ML-r2SCAN+rVV10 gives rhombohedral CuTe3 (R-3m) a permittivity at 633 nm (ε2) of 12.1.

ML-r2SCAN gives CaNiPtGa2 (I-4m2) a permittivity at 633 nm (ε2) of 15.3.

ML-r2SCAN gives tetragonal Sc2AgAl2 (P4/mbm) a permittivity at 633 nm (ε2) of 17.8.

ML-r2SCAN predicts that tetragonal BaPd4Zr8 (I4/mmm) has a permittivity at 633 nm (ε2) of 21.7.

ML-r2SCAN gives Y3AuC (Pm-3m) a permittivity at 633 nm (ε2) of 11.9.

ML-r2SCAN predicts that IrPdSi (Pnma) has a permittivity at 633 nm (ε2) of 20.0.

ML-r2SCAN gives hexagonal AlFe2SiRu4 (P6/mmm) a permittivity at 633 nm (ε2) of 30.8.

ML-r2SCAN gives monoclinic Ta2AgGa2Al2 (C2/m) a permittivity at 633 nm (ε2) of 20.6.

ML-r2SCAN gives orthorhombic Sc9As3Ir5Ru3 (Pma2) a permittivity at 633 nm (ε2) of 19.4.

ML-r2SCAN predicts that orthorhombic TiN2Ir3 (Cmmm) has a permittivity at 633 nm (ε2) of 26.8.

ML-r2SCAN gives tetragonal CaNi4Al8 (I4/mmm) a permittivity at 633 nm (ε2) of 16.5.

ML-r2SCAN predicts that orthorhombic Si3IrGa (Pmmn) has a permittivity at 633 nm (ε2) of 15.5.

ML-r2SCAN predicts that tetragonal Hf2Ir (I4/mmm) has a permittivity at 633 nm (ε2) of 22.7.

ML-r2SCAN predicts that Ba2Ni2Ga3 (C2/m) has a permittivity at 633 nm (ε2) of 15.2.

ML-r2SCAN predicts that TiMnAu2 (P4/mmm) has a permittivity at 633 nm (ε2) of 16.9.

ML-r2SCAN predicts that FeNi2Ti (Ama2) has a permittivity at 633 nm (ε2) of 35.5.

ML-r2SCAN gives Ti3Mn3Nb3Ga2Pd (Immm) a permittivity at 633 nm (ε2) of 27.1.

ML-r2SCAN gives orthorhombic Ta2Al3 (Fdd2) a permittivity at 633 nm (ε2) of 19.4.

ML-r2SCAN predicts that hexagonal ZrFeMg (P-62m) has a permittivity at 633 nm (ε2) of 23.1.

ML-r2SCAN predicts that tetragonal Sr2Pt4SnGe3 (P-4m2) has a permittivity at 633 nm (ε2) of 14.1.

ML-r2SCAN gives rhombohedral Fe3Ga2Sn2 (R-3m) a permittivity at 633 nm (ε2) of 21.2.

ML-r2SCAN predicts that tetragonal NbPdGa (I4mm) has a permittivity at 633 nm (ε2) of 22.0.

ML-r2SCAN gives LaYCuAl (F-43m) a permittivity at 633 nm (ε2) of 18.3.

ML-r2SCAN gives Sc3Ni5B2 (P4/mbm) a permittivity at 633 nm (ε2) of 16.1.

ML-r2SCAN predicts that orthorhombic ScCaPdSi3 (Fmmm) has a permittivity at 633 nm (ε2) of 18.0.

ML-r2SCAN predicts that orthorhombic Nb6Mo5Ga (Immm) has a permittivity at 633 nm (ε2) of 31.3.

ML-r2SCAN predicts that tetragonal Al2Ag14TeS7N8 (P4/mmm) has a permittivity at 633 nm (ε2) of 3.7.

ML-r2SCAN gives orthorhombic YSc2Ni (Immm) a permittivity at 633 nm (ε2) of 15.1.

ML-r2SCAN gives hexagonal Zr6CuTe2 (P-62m) a permittivity at 633 nm (ε2) of 21.6.

ML-r2SCAN gives rhombohedral SrCa2Al9 (R-3m) a permittivity at 633 nm (ε2) of 23.8.

ML-r2SCAN+rVV10 predicts that rhombohedral RhHCl (R-3m) has a permittivity at 633 nm (ε2) of 6.3.

ML-r2SCAN predicts that tetragonal Cu2WCo (P4/mmm) has a permittivity at 633 nm (ε2) of 24.2.